Learned estimates of DFT results for possibly hypothetical materials (not simulated directly):

With an ML model of a dielectric-dependent hybrid + spin-orbit coupling, we obtain for the junction between PbSnO3 and BaTi0.25Zr0.75O3 grown on PbSnO3(001) (remark: this method failed a lab check) a barrier height for electrons going from PbSnO3 to BaZr0.75Ti0.25O3 of 0.55 eV. With ML-r²SCAN+rVV10, we obtain for NaBi2CsS4 (I-4, No. 82) a ΔHf of -0.82 eV per atom. With ML-DFT-HSE06, we obtain for a Zn antisite on the Te site in ZnTe (F-43m, No. 216) (remark: further charges may be stable) a (0/1+) level relative to the valence band maximum of 0.99 eV. Calculations on La5Cu4Pd (P4/mmm) with ML-DFT-r2SCAN yield a bulk modulus K of 59 GPa. With ML-DFT-r2SCAN, we obtain for CaSc2SnO6 (R3, No. 146) an average LTC at 300 K excluding isotope scattering, from r2SCAN Boltzmann transport calculations of 9.6 W/(m K). Calculations on La2MgO3F2 (Cccm, No. 66) with ML-r²SCAN+U yield a ΔHf of -3.73 eV per atom. With ML-r²SCAN, quasi-harmonic to first order, we obtain for FeN (Pnma, No. 62) a r2SCAN-calculated average linear thermal expansivity at T = 300 K of 6.0 ×10⁻⁶ K⁻¹. With ML-DFT-HSE06, we obtain for Cd3ZnCr8S16(0001) surface (P6_3mc, No. 186) (from the bulk band edges) a valence band maximum below the vacuum level of 5.89 eV.